# Surrogate-model predictions for materials that may not exist (not simulated directly)

monoclinic Sr₃CaLa₂Te₆ (C2/m) / ML-r²SCAN+rVV10 / bulk modulus: 44 GPa
TiCoBi (F-43m) / ML-r²SCAN / bulk modulus: 133 GPa
hexagonal Sc₇Cu₈C₃ (P-6m2) / ML-r²SCAN / bulk modulus: 111 GPa
monoclinic Ge₆Se₇ (P2₁/m) / ML-r²SCAN / bulk modulus: 22 GPa